{"formula": "CsRb2Cd2F7", "sg": "I4/mmm", "xc": "ML-r2SCAN shifted to the HSE06 gap", "optical birefringence (λ → ∞)": 0.0017}
{"formula": "BaCdPdO3", "sg": "Imm2", "xc": "ML-r2SCAN shifted to the HSE06 gap", "optical birefringence (λ → ∞)": 0.183}
{"formula": "Zn16TcSi15O48", "sg": "P1", "xc": "ML-r2SCAN shifted to the HSE06 gap", "optical birefringence (λ → ∞)": 0.033}
{"formula": "Cs4Cd2SiGe9Te14Se2", "sg": "P1", "xc": "ML-r2SCAN+rVV10 shifted to the HSE06 gap", "optical birefringence (λ → ∞)": 0.246}
{"formula": "Cu2(NH3)(N5)2", "sg": "P21/c", "xc": "ML-r2SCAN shifted to the HSE06 gap", "optical birefringence (λ → ∞)": 0.43}
{"formula": "K2LiTa3O9", "sg": "Cmmm", "xc": "ML-r2SCAN shifted to the HSE06 gap", "optical birefringence (λ → ∞)": 0.0205}
{"formula": "Cs3RhF6", "sg": "P4/mnc", "xc": "ML-r2SCAN shifted to the HSE06 gap", "optical birefringence (λ → ∞)": 0.0055}
{"formula": "HfZr2S8", "sg": "C2/m", "xc": "ML-r2SCAN+rVV10 shifted to the HSE06 gap", "optical birefringence (λ → ∞)": 0.31}
{"formula": "Ca2MnTiO5", "sg": "P212121", "xc": "ML-r2SCAN+U shifted to the HSE06 gap", "optical birefringence (λ → ∞)": 0.033}
{"formula": "(NH4)2PtCl6", "sg": "P21/c", "xc": "ML-r2SCAN+rVV10 shifted to the HSE06 gap", "optical birefringence (λ → ∞)": 0.031}
{"formula": "VYInBr6", "sg": "P-31c", "xc": "ML-r2SCAN+rVV10 shifted to the HSE06 gap", "optical birefringence (λ → ∞)": 0.0199}
{"formula": "N26H26Br2O2P2", "sg": "P-1", "xc": "ML-r2SCAN+rVV10 shifted to the HSE06 gap", "optical birefringence (λ → ∞)": 0.159}